The (30-31) face of Mg38S6Se31Te (P-6) was studied in ML-r2SCAN, where its surface formation energy equals 0.62 J m⁻².

amorphous B37N48C15 at 2.855 g/cm³ was studied in ML-r²SCAN+rVV10 (remark: a learned potential made the glass), where its elastic modulus equals 395 GPa.